Estimates, from a fitted model

We note that AsRuTi has an ML-estimated Debye temperature Θ_D of 394 K.
SnRb$_{3}$Te$_{3}$ exhibits an ML-estimated Debye temperature of 122 kelvins.
We study LaCo4P12, whose ML-estimated characteristic Debye temperature is 657 K.